Estimated by a model fitted to DFT

{"formula": "P-1 Bi4O7(100) deposited on P63/mmc GaSe(0001)", "xc": "estimated r2SCAN+rVV10", "interface separation energy [J/m2]": 0.22}
{"formula": "I4/mmm In(001) deposited on P-62m TaN(10-11)", "xc": "estimated r2SCAN+rVV10", "interface separation energy [J/m2]": 1.6}
{"formula": "K(110)/Al-terminated LiAlO2(101) (γ-LiAlO2 structure) interface", "xc": "estimated r2SCAN+rVV10", "remark": "this method failed a lab check: a work of adhesion's change between two substrates", "work of interfacial separation per unit area [J/m2]": 0.9}
{"formula": "Li(110)/La2SiO5(100) (X1 oxyorthosilicate structure) interface", "xc": "estimated r2SCAN+rVV10", "remark": "this method failed a lab check: a work of adhesion's change between two substrates", "work of interfacial separation per unit area [J/m2]": 1.04}
{"formula": "Pm-3n Mo3Si(110) deposited on P63/mcm Hf5Al3N(10-10)", "xc": "estimated r2SCAN+rVV10", "interface separation energy [J/m2]": 4.24}
{"formula": "In(101)/K-terminated KMgF3(001) (cubic perovskite structure) interface", "xc": "estimated r2SCAN+rVV10", "remark": "this method failed a lab check: a work of adhesion's change between two substrates", "work of interfacial separation per unit area [J/m2]": 0.27}
{"formula": "Sn(100)/TiAl-terminated Ti3AlC(111) (antiperovskite structure) interface", "xc": "estimated r2SCAN+rVV10", "remark": "this method has passed no lab check, and failed one on pairs that react", "work of interfacial separation per unit area [J/m2]": 2.71}
{"formula": "P42/n Zr3Si(110) deposited on P63/mcm Zr5Ge3(10-10)", "xc": "estimated r2SCAN+rVV10", "interface separation energy [J/m2]": 3.69}
{"formula": "Pnma PdGe(101) on Pnma PtSi(100)", "xc": "estimated r2SCAN+rVV10", "interface separation energy [J/m2]": 2.48}
{"formula": "P-31c Ti6O(10-10) deposited on Pm-3m ErMg(100)", "xc": "estimated r2SCAN+rVV10", "interface separation energy [J/m2]": 2.78}
{"formula": "Ba(110)/MoO3(100) (molybdite structure) interface", "xc": "estimated r2SCAN+rVV10", "remark": "this method failed a lab check: a work of adhesion's change between two substrates", "work of interfacial separation per unit area [J/m2]": 3.84}
{"formula": "Fm-3m LiBr(100) deposited on R-3m Bi2Te3(0001)", "xc": "estimated r2SCAN+rVV10", "interface separation energy [J/m2]": 0.23}
{"formula": "Fd-3m HfW2(100) deposited on Im-3m Li(100)", "xc": "estimated r2SCAN+rVV10", "interface separation energy [J/m2]": 2.39}
{"formula": "Fd-3m LuIr2(111) deposited on Fd-3m C(110)", "xc": "estimated r2SCAN+rVV10", "remark": "this method failed a lab check: work of separation", "interface separation energy [J/m2]": 4.16}
{"formula": "Li(110)/TiAl-terminated Ti3AlC(111) (antiperovskite structure) interface", "xc": "estimated r2SCAN+rVV10", "remark": "this method has passed no lab check, and failed one on pairs that react", "work of interfacial separation per unit area [J/m2]": 1.83}
{"formula": "P-3m1 MgBe2N2(10-11) deposited on Pm-3m CsCl(100)", "xc": "estimated r2SCAN+rVV10", "interface separation energy [J/m2]": 0.37}